Surrogate-model predictions

1. ZnSe [F-43m], Au interstitial in the +1 charge state, zinc-blende: estimated r2SCAN migration energy 0.45 eV
2. TiO2 [I41/amd], migration of interstitial Al, anatase, charge +1: ML-predicted r2SCAN long-range migration barrier 1.41 eV
3. WSe2 [P63/mmc], Ga migration by the interstitial mechanism, bulk 2H, charge +3: ML-r2SCAN kinetic barrier to long-range diffusion 1.22 eV
4. garnet Y3Al5O12, Hf_int with charge +2: ML-HSE06 hopping barrier for long-range diffusion 1.4 eV
5. Al2O3 [R-3c], diffusing Zr interstitials in charge state 0, corundum: ML-HSE06 migration energy 2.3 eV
6. LiTaO3, Al_i, q = +1, rhombohedral: ML-r2SCAN migration barrier 1.44 eV
7. BeO [P63mc], diffusing Ta interstitials carrying total charge +5, wurtzite: estimated HSE06 migration barrier 3.39 eV
8. LaAlO3, interstitial N in charge state +3, rhombohedral: ML-estimated r2SCAN migration enthalpy 0.89 eV